Compound  Space group  Functional  Static k value
monoclinic LaBa2SbO6  Cc, monoclinic  ML-DFT (r2SCAN)  21.9
tetragonal Tb2Ba3O6  I4/mmm, tetragonal  ML-DFT (r2SCAN)  29.9
monoclinic Ga2Cu2TeS3  C2, monoclinic  ML-DFT (r2SCAN)  11.0
tetragonal VBiO4  I4_1/a, tetragonal  ML-DFT (r2SCAN)  66
orthorhombic AuWAl3Cs2O10  Pna2_1, orthorhombic  ML-DFT (r2SCAN)  7.6
KFeSeS  C2  ML-HSEsol  8.9
monoclinic GaSeO3·F2O  P2_1/c, monoclinic  ML-r2SCAN+U+rVV10 and HSE06  6.49
C4H18B10N2  C2/c  ML-DFT (r2SCAN)  3.62
hexagonal KBaCe2C4O12F  P6_3/mmc, hexagonal  ML-r2SCAN+U and HSE06  11.7
orthorhombic Ta2Ra3Si4O16  P2_12_12_1, orthorhombic  ML-DFT (r2SCAN)  13.3
monoclinic NbScO4  C2/c, monoclinic  ML-DFT (r2SCAN)  29.5
tetragonal Ga2GeSe  I-42d, tetragonal  ML-r2SCAN and r2SCAN+rVV10  15.6
orthorhombic CuYBaTe3  Cmcm, orthorhombic  ML-r2SCANh  15.1
monoclinic SnPb3O5  P2_1, monoclinic  ML-DFT (r2SCAN)  19.6
orthorhombic Ta2Ba2TeO10  Pbca, orthorhombic  ML-DFT (r2SCAN)  15.2
rhombohedral HfCrMnO7  R-3, rhombohedral  ML-r2SCAN+U and HSE06  12.2
monoclinic C14H14BrNO4  P2_1, monoclinic  ML-r2SCAN and r2SCAN+rVV10  3.90
tetragonal FeSr2F6  P4_2/mnm, tetragonal  ML-r2SCAN+U and HSE06  7.0
PdLa2Si4O12  Amm2  ML-hybrid DFT (HSE06)  8.1
monoclinic GaZn2MgLiO5  C2, monoclinic  ML-DFT (r2SCAN)  8.2
triclinic Sn7CrTi2Ba4C4O28  P-1, triclinic  ML-r2SCAN+U  14.6
NaAcCr2O8  I-4m2  ML-hybrid DFT (HSE06)  8.9
orthorhombic GaNa3Cs2O4  Ibam, orthorhombic  ML-DFT (r2SCAN)  9.9
FrLiCdS2  I-4m2  ML-r2SCAN and r2SCAN+rVV10  9.4